OAuIn₂ [P3̄m1, trigonal]; ML-r2SCAN meta-GGA; estimated VBM–CBM gap 0.00 eV
BiPd₄As [C2/c, monoclinic], (Bi_Pd + Pd_Bi) defect complex, charge: 0; ML-r2SCAN meta-GGA; total energy change on exchanging the positions of two nearby atoms 1.68 eV
Fe2SbAs3 [Cmc21], (310) surface; ML-RPBE; ΔE_ads(OH) at the RPBE level 0.08 eV
Ga₂TiY [P4/mmm, tetragonal]; ML-r2SCAN meta-GGA; incompressibility 87 GPa
Pm-3m NiAl(110) on Pnnm OsSb2(010); ML-r2SCAN+rVV10 with HSE06 band edges (remark: this method failed a lab check); electron barrier height 0.01 eV
Zn₃TeSe₂ [Cc, monoclinic]; ML-r2SCAN+rVV10; effective hole mass 0.59 mₑ
glassy Sb₃₈Ta₆₂; ML-r2SCAN+rVV10 (remark: a learned potential made the glass); density (d) 12.45 g/cc
Tl₂Rb₆CsP₃H₁₂ [R3̄m, rhombohedral]; ML-r2SCAN meta-GGA; electron band mass 0.57 mₑ
SnMo₃Fe₃Si [R3, rhombohedral], (0001)-oriented surface; ML-r2SCAN meta-GGA; surface formation energy 2.19 J/m2
CaTaN2 [Fd-3m]; ML-DFT-LDA; estimated VBM–CBM gap 0.00 eV
Hf₀.₄₇B₀.₃₁Ba₀.₂₂O₁.₁₆₂N₀.₃₀₉ glass; ML-r2SCAN with HSE06's shift (remark: a learned potential made the glass; this method failed a lab check); estimated Tauc optical gap 4.21 eV
amorphous Si63Ca37 oxynitride with 7% N; ML-r2SCAN+rVV10 (remark: a learned potential made the glass); density (d) 2.72 g/cc
YHfNi2 [P4/mmm], (111) surface; ML-r2SCAN meta-GGA; surface formation energy 1.50 J/m2
RbRe₂O₄F₇ (2L); ML-r2SCAN+rVV10 (remark: this method failed a lab check); W_sep 0.287 J/m2
BeZn₃Te₄ [P4̄3m, cubic]; ML-r2SCAN meta-GGA; electron band mass 0.31 mₑ
Hf₁₅BaC₃N₇ [C222, orthorhombic]; ML-r2SCAN+rVV10; estimated VBM–CBM gap 0.00 eV
Au₃Ba₂Ge₅ [Ibam, orthorhombic]; ML-r2SCAN meta-GGA; estimated VBM–CBM gap 0.00 eV
Pmc2₁ AlInN₂(100) [wurtzite (11-20)]/I4/mmm Sr₂TiO₄(001); ML-r2SCAN+rVV10 with HSE06 band edges; valence band offset E_v(AlInN₂) − E_v(Sr₂TiO₄) 2.13 eV
TiGe₂O₆ [Pmn2₁, orthorhombic], (110)-oriented surface; ML-r2SCAN meta-GGA; ionization energy 8.21 eV
KAt (potassium astatide) [Fm3̄m, cubic], (311)-oriented surface; ML-r2SCAN meta-GGA; surface formation energy 0.16 J/m2
Zr5Sn3 [P63/mcm], (0001) surface; ML-r2SCAN meta-GGA; WF 3.33 eV
ScNiRhAl [P-3m1]; ML-r2SCAN meta-GGA; ω_p 4.39 eV
WErC₄ [Pbam, orthorhombic], (110)-oriented surface; ML-r2SCAN meta-GGA; surface formation energy 1.94 J/m2
Ag2GaAlSe4 [I-4], V on Ga's site, in the growth that favours it most; ML-r2SCAN+rVV10 with HSE06 band edges (remark: further charges may be stable); defect formation enthalpy with the Fermi energy at midgap 0.66 eV
Al₄Ni₃ [I4/mmm, tetragonal], (001)-oriented surface; ML-r2SCAN meta-GGA; WF 3.84 eV
GeAs2 [Pbam], Se on As's site; ML-HSE06 hybrid DFT (remark: further charges may be stable); (0/−1) level relative to the valence band maximum 1.16 eV
Ge₂₈S₆₅Te₇ glass; ML-r2SCAN+D3 (remark: a learned potential made the glass); estimated electronic gap not counting tail states 2.13 eV
MoZr₂Th₂N₂ [Cmme, orthorhombic]; ML-r2SCAN meta-GGA; rigidity modulus 70 GPa
MgCaBaSbAs [Cmc2₁, orthorhombic]; ML-r2SCAN+rVV10; isotope-pure κ_ph at T = 300 K, averaged over directions (BTE, r2SCAN) 2.37 W/(m K)
Y₂K₂Sb₂S [I4/mmm, tetragonal]; ML-r2SCAN+rVV10; ω_p 1.32 eV
Pd₂IrY₅ [Pbam, orthorhombic]; ML-r2SCAN meta-GGA; ω_p 2.25 eV
AlSb/In₀.₃₁₂₅Ga₀.₆₈₇₅Sb heterostructure on AlSb(001); ML-HSE06+SOC (remark: this method failed a lab check); conduction band offset E_c(In₀.₃₁₂₅Ga₀.₆₈₇₅Sb) − E_c(AlSb) -0.68 eV